Predictions of a model fitted to DFT for possibly hypothetical materials:

| formula | space group | theory | result |
|---|---|---|---|
| BiSr2Te3 | Immm | ML-r2SCAN+rVV10 | plasma frequency ω_p 3.50 eV |
| Heusler UAu2In | - | ML-r2SCAN meta-GGA | plasma frequency ω_p 3.90 eV |
| La2Mg10Zr3Ga4Co2 | I4mm, tetragonal | ML-r2SCAN meta-GGA | plasma frequency ω_p 2.27 eV |
| Sc3Ni8Pt | R3m | ML-r2SCAN meta-GGA | plasma frequency ω_p 2.64 eV |
| MgMo28PtW35Au2 | I-4, tetragonal | ML-r2SCAN meta-GGA | plasma frequency ω_p 3.79 eV |
| Ti2Nb2Bi6SbAs | C2/m, monoclinic | ML-r2SCAN meta-GGA | plasma frequency ω_p 2.29 eV |
| ZrAg4Zn2 | I4/mmm, tetragonal | ML-r2SCAN meta-GGA | plasma frequency ω_p 4.57 eV |
| La2Ni4InPd3 | Pm | ML-r2SCAN meta-GGA | plasma frequency ω_p 2.78 eV |
| Ca8Pd2P | C2/m | ML-r2SCAN meta-GGA | plasma frequency ω_p 2.33 eV |
| Mg25Mn30Al3Pt2 | R-3m | ML-r2SCAN meta-GGA | plasma frequency ω_p 2.04 eV |
| Ba5Sr14Zn8Ag16 | P-6m2 | ML-r2SCAN meta-GGA | plasma frequency ω_p 2.39 eV |
| TiPd6Cu | P4/mmm, tetragonal | ML-r2SCAN meta-GGA | plasma frequency ω_p 4.33 eV |
| La6RuRhIn2 | R-3, rhombohedral | ML-r2SCAN meta-GGA | plasma frequency ω_p 2.46 eV |
| Al2Ga7PdPt9 | Pbam | ML-r2SCAN meta-GGA | plasma frequency ω_p 4.57 eV |
| Y2Cr2Ge2C | C2/m, monoclinic | ML-r2SCAN meta-GGA | plasma frequency ω_p 1.86 eV |
| Zr9Mg4As3 | R-3m | ML-r2SCAN+rVV10, from the Fermi surface | mean free-carrier plasma frequency ω_pl 2.13 eV |